Estimates, from a fitted model

Columns: ML-estimated band gap [eV]; ML-estimated volume per atom V₀ [Å³]
GdAl(VS4)2 is 1.5 22.2
Cs₄In₉S₁₇Tl₃ is 2.6 28.5
Ag₀.₆₆₅Ga₀.₆₃₅Ge₀.₃₆S₁.₅Se₀.₅ is 2.5 22.4
NaSe₂Tb is 3.0 25.8
Sb₀.₃₇Bi₀.₆₃SeI is 1.4 31.9
Pb₀.₆Sr₀.₄S is 1.8 26.8
EuCd0.97Hg0.03GeSe4 is 2.2 27.2
K2MnGe2Se6 (space group I4/mcm) is 1.9 28.7
Te2Pt3Se7Br10 is 1.5 29.1
Al0.05Cd0.95O is 2.7 13.22
TbW2BiO9 (space group Pnma) is 3.2 13.91
ClHgI is 3.1 34.1
Zn₀.₇₇Cd₀.₂₃S is 3.2 20.9
Pb₀.₈₈Eu₀.₁₂S is 0.9 26.4
Ag₃Rb₂Te₄Y is 1.5 31.6
KTa0.99Br0.01O3 is 3.5 12.75
Ca₂HfO₆Pt is 2.5 11.95
GaH₆La is 2.9 10.31
InP0.25Sb0.75 is 0.27 31.7
Ba₃Cs₅GeMg₆P₉ is 1.4 29.6
BaTa0.75Nb0.25O2N (space group Pm-3m) is 1.9 13.97
GeLi₂Pd₂S₆Tl₂ is 1.7 22.0
NaLaO2 is 5.2 15.98
AsFHg₃S₄ is 2.4 22.1
B₃H₃O₁₃Si₂Y₂ is 7.3 9.47
AlKS₆Sn₂ (space group R3̄m) is 2.5 25.4
AsBa is 0.71 35.7
Pr₀.₀₆Sm₀.₉₄VO₄ is 3.6 14.10
I₆PbRb₄ is 3.2 46.3
Cs₃Sb₀.₁₆Bi₁.₈₄Cl₉ is 3.1 33.5
NaInSe₁.₄₄S₀.₅₆ (space group R3̄m) is 2.6 23.1
Dy₀.₁Cd₄As₁.₉Br₃ is 1.9 28.3